All results below come from a machine-learned surrogate that estimates what the named method would give; none is a calculation or measurement. Some random noise has been added.

In estimated r2SCAN, the interfacial dopant segregation energy associated with a single Ge atom replacing Si sitting between the GdSi2 film and the Si(110) surface (remark: an idealized interface) is 0.0 eV.
We report the estimated r2SCAN interface segregation energy (lowest-energy interface site minus semiconductor bulk site) for a substitutional Se atom at the plane of contact between CaSi (CrB type) and Ge(001) (remark: an idealized interface) as -4.3 eV.
The interfacial dopant segregation energy for one Ru atom in an interstitial position at the interface of Si(001) with an overlayer of amorphous Al2O3 (remark: an idealized interface; a learned potential made the glass), according to estimated r2SCAN, is about -0.4 eV.
Entry for substitutional Se at the interface between amorphous Tb2O3 and Si(001) (remark: an idealized interface; a learned potential made the glass): estimated r2SCAN minimum segregation energy (interface minus semiconductor interior, at the most favourable site) = -2.04 eV.
In estimated r2SCAN, the segregation energy (best interface site versus semiconductor bulk, negative values favour pile-up) associated with the RuO2/Si(110) heterointerface hosting the Zr_i defect (remark: an idealized interface) is -3.8 eV.
Our estimated r2SCAN estimate of the segregation energy per dopant atom for a single Ag interstitial at the interface between amorphous Hf2La2O7 and Si(001) (remark: an idealized interface; a learned potential made the glass) is -1.69 eV.
According to estimated r2SCAN, the energy of segregation (dopant at the optimal interface site minus dopant in the semiconductor) for CaAl2 on Si(111) with substitutional Mg on the Si site at the interface (remark: an idealized interface) equals -2.2 eV.
Modelling Si on a host lattice site at the Ge(110) face beneath a layer of FeGe (remark: an idealized interface) with estimated r2SCAN, one finds that the dopant segregation energy (positive if the dopant prefers the semiconductor interior to every interface site) is -0.48 eV.
